Surrogate-model predictions for materials that may not exist.

We ran ML-r2SCAN on the tantalum chromium boride Ta2CrB6 in Pm-3n and found that its plasma frequency is 5.0 eV. When SrScGaGeO6 in P21/c is calculated with ML-r2SCAN, the G is 50 GPa. We ran ML-r2SCAN on the (110) surface of Ir-Ga compound IrGa5 in I4/mcm and found that its specific surface energy is 0.9 J/m2. We ran ML-r2SCAN on the Ba-La-Mg-Co compound BaLaMg2Co in P4/mmm and found that its plasma frequency is 2.8 eV.